compound  symmetry  method  hole effective mass m_p* [m_0]
Na2PbZnO4  P2/m, #10  ML-r²SCAN+U  2.51